Estimates from a network trained on simulations for materials that may not exist (not calculations):

Compound & Symmetry & Method & ε$_{1}$ at 633 nm \\
\hline
SrRuAl$_{4}$ & Pmma & ML-r2SCAN & 7.1 \\
LaMgCu$_{4}$Sn$_{2}$ & R$\bar{3}$m & ML-r2SCAN & 1.1 \\
Ni$_{2}$SnO$_{3}$ & Imm2 & ML-r2SCAN & 3.2 \\
Ca2La3Sb3Au3 & Cm & ML-r2SCAN+rVV10 & 10.6 \\
Sr$_{2}$WAgN & P4/mmm & ML-r2SCAN & -0.6 \\
ZnSn$_{3}$S$_{4}$ & Cmmm & ML-r2SCAN+rVV10 & 16.5 \\
Mg$_{2}$InN & R$\bar{3}$m & ML-r2SCAN & -7.7 \\
Sc$_{2}$TiN$_{3}$ & I4/mmm & ML-r2SCAN & 3.8 \\